Q: What does ML-r²SCAN+rVV10 give for the Sb(0001)/LaGaO3(100) (orthorhombic perovskite structure) interface (remark: this method failed a lab check)?
A: The ideal work of separation (W_sep) is 0.42 J m⁻².

Q: What does ML-r2SCAN give for the (010) face of LaSH (#61)?
A: The E_vac − E_VBM is 5.70 eV.

Task: estimate the ML-r²SCAN+rVV10 result for Cs2Sc2PaTe6 (#193).
Answer: predicted E_g 0.50 eV

Task: estimate the ML-r²SCAN+rVV10 result for Fm-3m AgCl(110) with a P63/mmc Zr2N2S(10-10) overlayer (remark: this method failed a lab check).
Answer: separation work 0.91 J m⁻²